ML estimates for materials that may not exist.

Q: What does an ML model of the study of a defect (r²SCAN+rVV10, against HSE06's band edges) give for a hydrogen interstitial defect in Si₂Se (space group Cmcm) (remark: further charges may be stable)?
A: The defect's formation energy in mid-gap, under the growth that favours it is 1.66 eV.

Q: What does ML-r²SCAN with HSE06 band edges give for N vacancy in Ca5N2S2 (space group C2/m) (in the growth that favours it most) (remark: further charges may be stable)?
A: The formation energy with Fermi level in mid gap is -0.01 eV.

Task: estimate the ML-r²SCAN with HSE06 band edges result for carbon on the phosphorus site in Be₂Si₂AsP₃ (space group C2) (in the growth regime where the defect forms most readily) (remark: further charges may be stable).
Answer: formation energy with Fermi level in mid gap 1.52 eV

Q: What does ML-r²SCAN with HSE06 band edges give for phosphorus on the sulfur site in HgCu₂GeS₄ (space group I4̄2m) (in the growth regime where the defect forms most readily) (remark: further charges may be stable)?
A: The formation energy with Fermi level in mid gap is 1.09 eV.

Task: estimate the ML-r²SCAN+rVV10 with HSE06 band edges result for Ca on Mn's site in CaMnSe2 (space group P63/mmc) (in the growth that favours it most) (remark: further charges may be stable).
Answer: formation energy with Fermi level in mid gap 0.28 eV

Q: What does ML-r²SCAN with HSE06 band edges give for a hydrogen interstitial defect in Ga₂Cu₂TeS₃ (space group C2) (in the growth regime where the defect forms most readily) (remark: further charges may be stable)?
A: The formation energy with Fermi level in mid gap is 1.85 eV.

Task: estimate the ML-r²SCAN+rVV10 with HSE06 band edges result for F on Te's site in Ag2HgSiTe2Se2 (space group C2) (in the growth that favours it most) (remark: further charges may be stable).
Answer: formation energy with Fermi level in mid gap 1.07 eV

Q: What does ML-r²SCAN with HSE06 band edges give for nitrogen on the selenium site in AlInSe₃ (space group Cmc2₁) (in the growth regime where the defect forms most readily) (remark: further charges may be stable)?
A: The formation energy with Fermi level in mid gap is 2.19 eV.

Q: What does ML-r²SCAN with HSE06 band edges give for germanium on the arsenic site in Ga₈SbAs₇ (space group F4̄3m) (in the growth regime where the defect forms most readily) (remark: further charges may be stable)?
A: The formation energy with Fermi level in mid gap is 0.11 eV.

Q: What does ML-r²SCAN with HSE06 band edges give for arsenic on the chlorine site in barite-type cesium perchlorate (in the growth regime where the defect forms most readily) (remark: further charges may be stable)?
A: The formation energy with Fermi level in mid gap is 0.78 eV.

Q: What does ML-r²SCAN with HSE06 band edges give for an oxygen-site vacancy in monoclinic potassium holmium double tungstate (in the growth regime where the defect forms most readily) (remark: further charges may be stable)?
A: The formation energy with Fermi level in mid gap is 0.16 eV.

Task: estimate the ML-r²SCAN+rVV10 with HSE06 band edges result for indium on the germanium site in Ge₂TeSe (space group Pm) (in the growth regime where the defect forms most readily) (remark: further charges may be stable).
Answer: formation energy with Fermi level in mid gap 0.35 eV

Q: What does an ML model of the study of a defect (r²SCAN+rVV10, against HSE06's band edges) give for selenium on the tellurium site in AgSm₂LiTe₄ (space group P1) (remark: further charges may be stable)?
A: The defect's formation energy in mid-gap, under the growth that favours it is 0.29 eV.

Q: What does ML-r²SCAN with HSE06 band edges give for palladium on the titanium site in TiSrSiO₅ (space group C2/c) (in the growth regime where the defect forms most readily) (remark: further charges may be stable)?
A: The formation energy with Fermi level in mid gap is 1.08 eV.

Task: estimate the ML-r²SCAN with HSE06 band edges result for chlorine on the oxygen site in Cd₂Na₁₄O₉ (space group P3̄) (in the growth regime where the defect forms most readily) (remark: further charges may be stable).
Answer: formation energy with Fermi level in mid gap 0.07 eV

Q: What does ML-r²SCAN with HSE06 band edges give for a nitrogen-site vacancy in MgAc₂SiN₄ (space group Pnma) (in the growth regime where the defect forms most readily) (remark: further charges may be stable)?
A: The formation energy with Fermi level in mid gap is 0.17 eV.

Task: estimate the ML-r²SCAN with HSE06 band edges result for interstitial O in Rh3GaO6 (space group R-3) (in the growth that favours it most) (remark: further charges may be stable).
Answer: formation energy with Fermi level in mid gap 3.41 eV

Task: estimate the ML-r²SCAN with HSE06 band edges result for a hydrogen interstitial defect in V₂BaTeO₈ (space group P2₁/c) (in the growth regime where the defect forms most readily) (remark: further charges may be stable).
Answer: formation energy with Fermi level in mid gap 0.45 eV

Q: What does ML-r²SCAN+rVV10 with HSE06 band edges give for Zr vacancy in MgIn2ZrAs4 (space group I-42m) (in the growth that favours it most) (remark: further charges may be stable)?
A: The formation energy with Fermi level in mid gap is 2.44 eV.

Task: estimate the ML-r²SCAN with HSE06 band edges result for an oxygen interstitial in PtMgBa₂O₆ (space group Fm3̄m) (in the growth regime where the defect forms most readily) (remark: further charges may be stable).
Answer: formation energy with Fermi level in mid gap 2.76 eV

Q: What does ML-r²SCAN with HSE06 band edges give for fluorine on the oxygen site in BiBa₂AsO₆ (space group P1) (in the growth regime where the defect forms most readily) (remark: further charges may be stable)?
A: The formation energy with Fermi level in mid gap is 0.52 eV.

Task: estimate the ML-r²SCAN with HSE06 band edges result for strontium on the barium site in barium fluoride (space group Pnma) (in the growth regime where the defect forms most readily) (remark: further charges may be stable).
Answer: formation energy with Fermi level in mid gap -0.07 eV

Q: What does ML-r²SCAN with HSE06 band edges give for a silver interstitial in AgSrP (space group P6₃/mmc) (in the growth regime where the defect forms most readily) (remark: further charges may be stable)?
A: The formation energy with Fermi level in mid gap is 2.58 eV.

Task: estimate the ML-r²SCAN with HSE06 band edges result for praseodymium on the calcium site in barium calcium tungstate (space group I4/m) (in the growth regime where the defect forms most readily) (remark: further charges may be stable).
Answer: formation energy with Fermi level in mid gap -1.38 eV

Task: estimate the ML model of the study of a defect (r²SCAN+rVV10, against HSE06's band edges) result for tantalum on the bismuth site in bismuth disulfide (space group C2/m) (remark: further charges may be stable).
Answer: defect's formation energy in mid-gap, under the growth that favours it 2.36 eV

Task: estimate the ML model of the study of a defect (r²SCAN, against HSE06's band edges) result for iridium on the zinc site in zinc pyrovanadate (space group C2/c) (remark: further charges may be stable).
Answer: defect's formation energy in mid-gap, under the growth that favours it 0.97 eV

Task: estimate the ML-r²SCAN with HSE06 band edges result for interstitial Li in LiTaO3 (space group R-3) (in the growth that favours it most) (remark: further charges may be stable).
Answer: formation energy with Fermi level in mid gap -0.80 eV

Q: What does an ML model of the study of a defect (r²SCAN, against HSE06's band edges) give for gallium on the tin site in Sn₂Ba₅N₆ (space group C2/c) (remark: further charges may be stable)?
A: The defect's formation energy in mid-gap, under the growth that favours it is 0.92 eV.

Q: What does ML-r²SCAN with HSE06 band edges give for a lanthanum-site vacancy in SnLaPb₂NaSe₅ (space group R3m) (in the growth regime where the defect forms most readily) (remark: further charges may be stable)?
A: The formation energy with Fermi level in mid gap is -0.18 eV.

Q: What does an ML model of the study of a defect (r²SCAN, against HSE06's band edges) give for a hydrogen interstitial defect in boron arsenide (space group R3m) (remark: further charges may be stable)?
A: The defect's formation energy in mid-gap, under the growth that favours it is 2.89 eV.

Task: estimate the ML model of the study of a defect (r²SCAN, against HSE06's band edges, with one trapped carrier's self-interaction removed) result for arsenic on the indium site in Al₂InP₃ (space group Cc) (remark: further charges may be stable).
Answer: defect's formation energy in mid-gap, under the growth that favours it 1.70 eV

Task: estimate the ML-r²SCAN with HSE06 band edges result for fluorine on the oxygen site in MgSrP₃O₂N₅ (space group P2₁/c) (in the growth regime where the defect forms most readily) (remark: further charges may be stable).
Answer: formation energy with Fermi level in mid gap 1.74 eV